IrZn3 (P6_3/mmc, hexagonal)
functional: ML-r²SCAN
Im ε_inter at ħω = 5 eV: 8.7

Cmc21 SrBi2Ta2O9(100) on I4/mmm Ca2ZnN2(001), fit 3
functional: ML-r²SCAN+rVV10
interfacial dipole: 3.42 eV